# Machine-learning estimates for known or invented materials

According to ML-r2SCAN+rVV10, the (0001) surface plane of Sn₂Bi₂Te₅ (P3̄m1) has an ionization potential of 5.18 eV.
At the ML-r²SCAN level, amorphous Ge37Se34Te29 (remark: a learned potential made the glass) shows a dielectric constant κ (static) of 16.5.
At the ML-r²SCAN level, LiRb2Ca2F7 (I4/mmm) shows a hole mass of 8.6 m₀.
At the ML-r²SCAN level, Ga₂₃Ru₈Mg (C2/m) shows a G of 58 GPa.
According to an ML model of the study of a defect (r2SCAN+rVV10, against HSE06's band edges), H at an interstitial site (Hᵢ) in SnCdAg₂Te₃S (Cm) (remark: further charges may be stable) has a defect formation energy E_f (E_F at midgap, most favorable chemical potentials) of 1.34 eV.
According to ML-r²SCAN, SrAlHoO4 (Cmcm) (remark: 4f levels left out) has a predicted band gap E_g of 4.19 eV.
At the ML-r2SCAN with HSE06's shift level, amorphous Ge37In17Se46 (remark: a learned potential made the glass; this method failed a lab check) shows a predicted E_g (Tauc) of 0.54 eV.
At the ML-r²SCAN level, Al₂Ag₉La₃ (Immm) shows a predicted band gap E_g of 0.00 eV.
At the ML-r2SCAN+U level, WNiSr₂Se₆ (P2₁/c) shows a hole mass of 1.06 m₀.
According to ML-r²SCAN, IrCoV (P6̄2m) has an E_f of -0.34 eV per atom.
At the ML-HSE06+SOC level, the Mg₀.₀₆₂₅Cd₀.₁₂₅Zn₀.₈₁₂₅O–Ga₀.₁₈₇₅Al₀.₈₁₂₅N heterointerface, pseudomorphic on GaN(101̄0) (remark: this method failed a lab check) shows a conduction band offset ΔE_c (positive if lower in Mg₀.₀₆₂₅Cd₀.₁₂₅Zn₀.₈₁₂₅O) of 1.44 eV.
According to ML-r2SCAN+rVV10, Ga₁₀Sb₃As₃Se₆ (P6̄2m) has a G of 24.7 GPa.
At the ML-r2SCAN+rVV10 with HSE06 band edges level, the interface between Bi(0001) and rutile-type SiO₂(100) shows an electron Schottky barrier of 2.01 eV.
According to ML-r2SCAN with HSE06 band edges, ZrCu₅ in contact with SiGe(001) (remark: this method failed a lab check) has an electron Schottky barrier of 0.44 eV.
According to ML-r2SCAN+rVV10, the (001) surface plane of BeCs₂GeTe₄ (Fddd) has an ionization potential of 4.28 eV.
According to ML-r²SCAN, SrTa2O4 (Pbcm) (at 300 K) has an isotopically pure lattice thermal conductivity of 21.7 W m⁻¹ K⁻¹.
At the ML-r²SCAN level, Sr₆ScAlB₆O₁₈ (P1̄) shows a hole mass of 14.2 m₀.
According to ML-HSE, a N-for-O substitution (N_{O}) in C₄H₇InO₅ (Cmcm) (remark: further charges may be stable) has a (0/1−) charge transition level above the VBM of 3.17 eV.
At the ML-GGA-PBEsol level, Sc2Pt6B (Fm-3m) shows a room-temperature resistivity of 40.2 micro-ohm cm.
At the ML-r2SCAN+rVV10 with HSE06 band edges level, the P6₃/mmc CaIn₂P₂(0001)/Pbca HfO₂(001) heterojunction shows a valence band offset ΔE_v (positive if lower in HfO₂) of 4.42 eV.
According to ML-r²SCAN, Hf₄SiC₂Se (P6̄m2) has a G of 114 GPa.
At the ML-r2SCAN+rVV10 level, Mg₅Bi₄Dy₁₅AsSe₁₅ (Pmm2) (remark: 4f levels left out) shows a predicted band gap E_g of 0.00 eV.
At the ML-r2SCAN+rVV10 level, ScAgS₂ (R3m) shows a predicted band gap E_g of 1.54 eV.
At the ML-PBEsol+SOC level, Pt₄IrNiTa₂ (I4mm) shows a room-temperature resistivity of 28.2 micro-ohm cm.
According to ML-HSE, C₁₆H₁₄O₄S₂ (P1̄) has a predicted band gap E_g of 3.45 eV.
At the ML-r2SCAN+rVV10 level, the (132) surface plane of CaNa₇Ba₇P₁₁ (Fdd2) shows a surface energy γ of 0.70 J/m^2.
According to ML-r2SCAN+D3, glassy Ga₅₄Si₁₃Te₃₃ (remark: a learned potential made the glass) has a predicted electronic gap not counting tail states of 1.40 eV.
At the ML-r²SCAN level, Si₉Al₄ (P4̄3m) shows a bulk elastic modulus of 85 GPa.
According to ML-HSE, ULa₂NaS₆ (P1̄) has a predicted band gap E_g of 2.44 eV.
According to ML-r2SCAN+rVV10, the (001) surface plane of Nb₈Si₁₁As₅ (Pmm2) has a surface energy γ of 1.18 J/m^2.
At the ML-r²SCAN level, glassy Ge₁₀Ni₄₂Se₄₈ (remark: a learned potential made the glass) shows a dielectric constant κ (static) of 14.1.
According to ML-r2SCAN+rVV10 with HSE06 band edges, Fm-3m Au(100) on Pcca BiGaO3(001) (remark: this method failed a lab check) has an electron Schottky barrier of 0.78 eV.